Output of a DFT surrogate for real and hypothetical materials (not calculations).

We ran ML-r2SCAN+rVV10 on monolayer WSe2 on Cu(111) and found that its work per unit area to rigidly separate the interface is 0.78 J/m².
When Co(0001)/ML MoSi₂N₄ is calculated with ML-r2SCAN+rVV10, the work per unit area to rigidly separate the interface is 0.46 J/m².
We ran ML-r2SCAN+rVV10 on TiN(110)/ML WSi₂N₄ and found that its work per unit area to rigidly separate the interface is 0.68 J/m².
We ran ML-r2SCAN+rVV10 on monolayer MoSSe (S side down) on TiTe2 and found that its work per unit area to rigidly separate the interface is 0.28 J/m².